Within ML-r2SCAN+rVV10, bilayer ThSe3 (remark: this method failed a lab check) is found to have a work of separation of 0.28 J/m².
Within an ML model of a dielectric-dependent hybrid + spin-orbit coupling, the β-Al1.25In0.5Ga0.25O3/β-Al0.75In0.25GaO3 interface, strained to β-Ga2O3 (010) (remark: this method failed a lab check) is found to have an electron barrier from the first layer into the second of 0.1 eV.
melt-quenched amorphous LaMgYAlOxNy (La:Mg:Y:Al = 40:35:14:11, O:N = 44:56) was studied in ML-r2SCAN+rVV10 (remark: a learned potential made the glass), where its formation energy equals -2.1 eV/atom.
Within ML-r2SCAN+rVV10 with HSE06 band edges, tetragonal YB4(100) deposited on orthorhombic CaH2(001) (remark: this method failed a lab check) is found to have an electron barrier of 1.5 eV.
Within ML-r2SCAN, the (1 1 0) orthorhombic BaMn4Rh surface (space group Cmmm) is found to have a surface energy of 0.9 J/m2.
Within ML-r2SCAN+U, monoclinic La4SrNiO8 (space group C2/m) is found to have an estimated band gap of 2.5 eV.
melt-quenched amorphous AlHfOxNy (Al:Hf = 63:37, O:N = 52:48) was studied in ML-r2SCAN with HSE06's shift (remark: a learned potential made the glass; this method failed a lab check), where its estimated Tauc gap equals 3.9 eV.
melt-quenched amorphous Si0.5Mg0.26Sr0.24O1.5 was studied in ML-r2SCAN (remark: a learned potential made the glass), where its formation energy equals -3.1 eV/atom.
a rhombohedral Ba3Nb2O8(01-12)/cubic AlP(100) junction was studied in ML-r2SCAN+rVV10 with HSE06 band edges, where its valence offset (film less substrate) equals -3.0 eV.
Within ML-r2SCAN, monoclinic Ba4ZnCdO4F4 (space group P2/m) is found to have a bulk modulus of 75 GPa.
NbB on a Ge(110) substrate was studied in ML-r2SCAN with HSE06 band edges (remark: this method failed a lab check), where its electron barrier equals 0.5 eV.
tetragonal CaGa2SnN4 (space group I-4) was studied in ML-HSE06, where its estimated band gap equals 2.2 eV.